Estimates, from a fitted model

compound | ML-estimated thermal expansion coefficient α [10⁻⁶/K]
RhCrPO6 (P4_2nm): 6.7
Sr2GeSe3F2: 16.8
Cs2K4Ti2O5: 23.8
Hf3PbO8: 5.6
HoInO3: 7.9
ordered Ti0.875Zr0.125C: 8.1
Zr0.03Yb0.97: 25.5
LaRh2SeI7: 21.0
CeTiO4: 8.0
Al2GeO5: 7.3